orthorhombic Li<sub>2</sub>Mg<sub>2</sub>Te<sub>3</sub> (Cccm) (temperature: 300) was studied in ML-r2SCAN, where its mean lattice thermal conductivity with one isotope of each element at 300 K by the Boltzmann equation in r2SCAN equals 2.24 W/(m K). Within ML-r²SCAN+rVV10, hexagonal barium selenide (P6<sub>3</sub>/mmc) is found to have a hole mass of 0.74 m_e. Within ML-r2SCAN, monoclinic Ag<sub>8</sub>Bi<sub>2</sub>Te (C2/m) is found to have a predicted band gap of 0.00 eV. Within an ML model of a dielectric-dependent hybrid + spin-orbit coupling, β-Al1.25In0.25Ga0.5O3/β-Al0.75Ga1.25O3 on β-Al0.5Ga1.5O3(−201) (remark: this method failed a lab check) is found to have a hole barrier from the first layer into the second of 0.05 eV. monoclinic CsAg<sub>2</sub>IBr<sub>2</sub> (P2<sub>1</sub>/m) was studied in ML-r²SCAN+rVV10, where its hole mass equals 1.92 m_e. Within ML-r²SCAN+rVV10 with HSE06 band edges, the TaN (10-10) [P-62m]/Sr<sub>3</sub>V<sub>2</sub>O<sub>8</sub> (01-15) interface (remark: this method failed a lab check) is found to have an electron barrier of 0.86 eV. cubic NaRa<sub>2</sub>AtO<sub>6</sub> (Fm-3m) was studied in ML-HSE06, where its predicted band gap equals 2.47 eV. Within ML-r²SCAN+rVV10, orthorhombic Cs<sub>2</sub>MgSiO<sub>4</sub> (Pca2<sub>1</sub>) is found to have a predicted band gap of 4.86 eV. the Nb<sub>5</sub>Si<sub>3</sub> (100)/Ba<sub>4</sub>As<sub>2</sub>O (001) interface was studied in ML-r²SCAN+rVV10 with HSE06 band edges (remark: this method failed a lab check), where its electron barrier equals 0.04 eV. AlSb/Cd0.9375Mg0.0625S0.3125Se0.5625Te0.125 on GaAs0.1875Sb0.8125(001) was studied in ML-HSE06 + spin-orbit coupling (remark: this method failed a lab check), where its electron barrier from the first layer into the second equals -1.11 eV. Within ML-r²SCAN+rVV10 with HSE06 band edges, 1L-InSe contacted by PtTe (remark: this method failed a lab check) is found to have an electron barrier of 0.69 eV. Within ML-r²SCAN+rVV10, Si6H4CsGeO3 (P21/c) is found to have an energy of formation of -0.92 eV/atom.